compound; space group; system; method; remark; result
Pa₂Sc₂NpNa₄Te₉; P2/m, no. 10; -; ML-HSE; -; estimated band gap 0.04 eV
AlInAg₂Te₄; Pmn2₁, no. 31; -; ML-r²SCAN; -; estimated band gap 0.79 eV
W₄Sn₄Ga₃Sc; C2/c, no. 15; -; ML-r²SCAN; -; bulk modulus 143 GPa
Si8Sb6As8Te9; P312; B on Sb's site; ML-HSE; further charges may be stable; transition level above valence band (+1/0) 0.01 eV
RuB₂(110) (Pmmn)/AgAlS₂(101) (I-42d) interface; -; -; ML-r2SCAN+rVV10; this method failed a lab check; work of separation 1.41 J/m²
InPtNaO₄; Imma, no. 74; (101) face; ML-r²SCAN; -; ionization potential 3.85 eV
Cu₅Si₂Po₇; Cc, no. 9; V(Si)⁰ center, Si-rich; ML-r²SCAN; -; defect formation energy 0.86 eV
MnAl3Ge; P-1; neutral Al vacancy, Al-rich; ML-r²SCAN; -; defect formation energy 0.90 eV